# Machine-learning estimates (not simulated directly)

According to ML-r2SCAN, Ni2VGe (P63/mmc) has an elastic shear modulus of 81 GPa. According to ML-r2SCAN, amorphous Si43N25H12C20 at 2.728 g/cm³ (remark: a learned potential made the glass) has a total dielectric constant (electronic + ionic) of 9.5. At the ML-r2SCAN+rVV10 level, CuZn(110) on YAlO3(010) (orthorhombic perovskite structure) (remark: this method failed a lab check) shows a work of separation W_sep of 1.86 J m-2. According to ML-r2SCAN+U, Al4ZnHgO8 (P21) has an elastic shear modulus of 52 GPa. At the ML-r2SCAN level, BaCa(HPO4)2 (P21/c) shows an electron effective mass of 0.50 m₀. At the ML-HSE06 level, Tl2Ag3(PO4)3 (C2/c) shows an optical dielectric constant of 3.51. According to ML-HSE06+SOC, Si0.21875Ge0.78125/Si0.34375Ge0.65625 on Si0.25Ge0.75(001) (remark: this method failed a lab check) has a conduction band offset of the second layer with respect to the first layer of -0.13 eV. At the ML-r2SCAN level, a neutral Se vacancy in Y4CoOSe6 (P63mc) (Se-rich) shows a defect formation energy of 3.14 eV.